Learned estimates of DFT results for materials that may not exist:

GaAs0.1875Sb0.8125/In0.6875Al0.3125As0.375Sb0.625 on GaSb(001) by ML-HSE06+SOC (remark: this method failed a lab check) → electron barrier from the first layer into the second 0.1 eV
Ba2NpZrO6 [P1] by ML-HSE → electronic permittivity 4.2
skutterudite-type NiSb$_{3}$ by ML-GW (G₀W₀@r²SCAN) → predicted band gap 0.4 eV
monoclinic LiInI$_{4}$(010) surface [P2$_{1}$/c] by ML-r²SCAN+rVV10 → surface energy 0.1 J/m2
ZnO(10$\bar{1}$0) contacted by Ru by ML-r²SCAN with HSE06 band edges (remark: this method failed a lab check) → electron barrier 0.2 eV
tetragonal Zr$_{2}$Fe$_{2}$IrRhAu$_{2}$ [P4mm] by ML-r²SCAN → plasma frequency 3.3 eV
tetragonal Zr$_{3}$Ni$_{4}$Bi$_{4}$ [I$\bar{4}$2m] by ML-r²SCAN → shear modulus 58 GPa
monoclinic CuAu$_{2}$As$_{4}$ [C2/m] by ML-r²SCAN → plasma frequency 5.3 eV
tetragonal WSO$_{4}$ [P4$_{2}$/mnm] by ML-r²SCAN+rVV10 → mean lattice thermal conductivity with one isotope of each element at 300 K by the Boltzmann equation in r2SCAN 9 W/(m K)
amorphous Ga$_{0.42}$Se$_{0.35}$Ge$_{0.23}$ by ML-r²SCAN+rVV10 (remark: a learned potential made the glass) → Young's modulus 63 GPa
cubic GaN(110) on a hexagonal MoS$_{2}$(0001) substrate, coincidence cell 2 by ML-r²SCAN+rVV10 with HSE06 band edges → valence offset (film less substrate) -0.8 eV
amorphous Ti$_{0.82}$Ta$_{0.11}$Pb$_{0.07}$O$_{x}$ by ML-r²SCAN+rVV10 (remark: a learned potential made the glass) → Young's modulus 109 GPa
amorphous Sn$_{0.35}$Zn$_{0.25}$Bi$_{0.26}$Zr$_{0.14}$O$_{1.62}$ by ML-r²SCAN (remark: a learned potential made the glass) → static dielectric constant 19
monoclinic Al$_{2}$RhZn$_{2}$ [C2/c] by ML-r²SCAN → predicted band gap 0.0 eV
largely disordered HfZr deposited on amorphous Al$_{2}$O$_{3}$ by ML-r²SCAN (remark: a learned potential made the glass; this method failed a lab check) → effective work function 3.6 eV
monoclinic Sr$_{5}$La$_{7}$CuTe$_{11}$ [C2/m] by ML-r²SCAN+rVV10 → predicted band gap 0.0 eV